## amorphous P38La34B28 oxynitride with 35% N
ML-r2SCAN+rVV10 results
remark: a learned potential made the glass
mass density: 4.24 g/cm^3

## Fe–Ni–B metallic glass (69 at.% Fe, 11 at.% Ni and 20 at.% B)
ML-r²SCAN results
remark: a learned potential made the glass
mass density: 7.49 g/cm^3

## amorphous germanium titanium oxide (Ti/(Ge+Ti) = 0.34)
ML-r2SCAN+rVV10 results
remark: a learned potential made the glass
mass density: 3.73 g/cm^3

## amorphous Hf47Pd27Pb26 oxide
ML-r2SCAN+rVV10 results
remark: a learned potential made the glass
mass density: 8.30 g/cm^3

## amorphous La56Nb35Ni9 oxide
ML-r2SCAN+rVV10 results
remark: a learned potential made the glass
mass density: 5.75 g/cm^3

## amorphous Si94Ca6 oxynitride with 33% N
ML-r2SCAN+rVV10 results
remark: a learned potential made the glass
mass density: 2.59 g/cm^3

## amorphous tin zinc oxide (Sn0.73Zn0.27O1.73)
ML-r2SCAN+rVV10 results
remark: a learned potential made the glass
mass density: 6.41 g/cm^3

## Fe–Ni–B metallic glass (46 at.% Fe, 34 at.% Ni and 20 at.% B)
ML-r²SCAN results
remark: a learned potential made the glass
mass density: 7.78 g/cm^3

## a-Hf0.41La0.37Ta0.12Si0.1Ox
ML-r2SCAN+rVV10 results
remark: a learned potential made the glass
mass density: 7.38 g/cm^3

## a-TiLaOx (Ti:La = 82:18)
ML-r2SCAN+rVV10 results
remark: a learned potential made the glass
mass density: 4.49 g/cm^3

## a-Ge–Sb–Se (24 at.% Ge, 36 at.% Sb and 40 at.% Se)
ML-r2SCAN+rVV10 results
remark: a learned potential made the glass
mass density: 5.27 g/cm^3

## a-Si–Te–Se–S (15 at.% Si, 12 at.% Te, 57 at.% Se and 16 at.% S)
ML-r2SCAN+rVV10 results
remark: a learned potential made the glass
mass density: 3.75 g/cm^3